Learned estimates of DFT results for known or invented materials (not calculations)

Within ML-r2SCAN+rVV10 with HSE06 band edges, zinc-blende ZnTe(111)A grown on cubic Ge(111) is found to have a valence offset (film less substrate) of -0.9 eV.

a β-AlGaO3/β-Al0.5In0.25Ga1.25O3 heterostructure on a (001) β-Al0.25Ga1.75O3 substrate was studied in an ML model of a dielectric-dependent hybrid + SOC (remark: this method failed a lab check), where its hole barrier from the first layer into the second equals -0.2 eV.

A (151) slab of intermetallic La3Bi7 in Cmmm was studied in ML-DFT-r2SCAN, where its work function equals 3.8 eV.

Within ML-DFT-r2SCAN, Ba4AcSn5Ge5C2 in Fmm2 is found to have an estimated band gap of 0.0 eV.